{"formula": "Ba₂Zn₃Cu₆Si₃TeS₉", "sg": "P1, No. 1", "xc": "ML-hybrid DFT (HSE06)", "predicted band gap [eV]": 2.10}
{"formula": "MgGe₂O₅", "sg": "Pbam, No. 55", "xc": "ML-DFT (r2SCAN)", "formation energy [eV/atom]": -2.12}
{"formula": "amorphous Ge28Sn12Se60", "xc": "ML-r2SCAN+rVV10", "remark": "a learned potential made the glass", "density [g/cm³]": 4.70}
{"formula": "Rh(001) on Zr-terminated aluminium diboride-structured ZrB₂(0001)", "xc": "ML-r2SCAN+rVV10", "remark": "this method failed a lab check", "work of separation [J/m²]": 6.07}